We note that Ti₂Cu₂P₂O₁₁ has an ML-estimated volume per atom of 11.15 Å³.